A fitted model's guesses for possibly hypothetical materials (not first-principles results):

We ran ML-r2SCAN meta-GGA on the (10-12) facet of BaAuTe in P6<sub>3</sub>/mmc and found that its surface energy is 0.4 J/m2.